Estimates for ideal, clean interfaces

When the Cmcm titanium disilicide (010)/I4mm PZT 50/50 (110) [perovskite (100)] interface is calculated with surrogate r2SCAN+rVV10 (remark: this method failed a lab check: work of separation), the work of separation is 1.8 J/m².
When the Pm-3m ZrIr3 (100)/I4/mmm zirconium trialuminide (001) interface is calculated with surrogate r2SCAN+rVV10, the work of separation is 7.06 J/m².
When the Pm-3m ScRh3 (111)/P63/mmc osmium (0001) interface is calculated with surrogate r2SCAN+rVV10, the work of separation is 5.68 J/m².
When P63/mcm Zr5Si3(10-10) on Pnma Sb2Se3(101) is calculated with surrogate r2SCAN+rVV10 (remark: this method failed a lab check: work of separation), the work of separation is 2.69 J/m².